These calculated values have been blurred a little, so none is exact

Within approximate HSE06 hybrid DFT, vacancy-mediated sulfur diffusion on the oxygen sublattice in monoclinic hafnium oxide (net charge 0) is found to have a migration energy barrier E_m parallel to the (1 0 0) plane of 3.09 eV.